A fitted model's guesses for real and hypothetical materials (not first-principles results)

Q: What does ML-HSE06 give for the H interstitial in TiHfO4 (P2/c) (remark: further charges may be stable)?
A: The transition level above valence band (0/-1) is 4.4 eV.